Machine-learning estimates, not calculations

Crystal, Space group, Case, Functional, Remark, Result
4H-carborundum, "P6₃mc, hexagonal", Cl-F pair (Cl_C–F_C), surrogate HSE06, -, binding energy (positive if they attract) (Fermi level at the conduction band's bottom) 1.69 eV
AlN (aluminium nitride), -, Si substitutional on N next to a vanadium interstitial defect, ML-predicted HSE06, -, binding energy (positive if they attract) (Si_N(-1) + vanadium_i(0) → Si_N–vanadium_i(-1)) 0.89 eV
Cu2O, Pn-3m, Si on Cu's site next to interstitial Li, ML-predicted HSE06, -, binding energy (positive if they attract) (between neutral defects) -0.1 eV
ordered Hf₀.₅Zr₀.₅O₂, "Pc, monoclinic", "S-F pair (S_O–Fᵢ), ordered mixed crystal", estimated HSE06, -, binding energy (positive if they attract) (Fermi level at the conduction band's bottom) 0.51 eV
GaAs (gallium monoarsenide), -, Al-W pair (Al_Ga–W_Ga), estimated HSE06, shallow levels aren't counted, transition level below conduction band (+3/+2) 1.19 eV
2H-tungsten(IV) selenide, -, Ge-Hf pair (Ge_W–Hf_W), surrogate HSE06, -, binding energy (positive if they attract) (Ge_W(-1) + Hf_W(-1) → Ge_W–Hf_W(-2)) 0.01 eV
monoclinic hafnium(IV) oxide, -, Cd-W pair (Cd_Hf–W_Hf), ML-predicted HSE06, shallow levels aren't counted, transition level above valence band (0/-1) 3.32 eV
zinc-blende Si₀.₅Ge₀.₅, "F-43m, cubic", "Sc-Na pair (Sc_Si–Naᵢ), ordered mixed crystal", ML-estimated HSE06, -, binding energy (positive if they attract) (Fermi level at the conduction band's bottom) 0.52 eV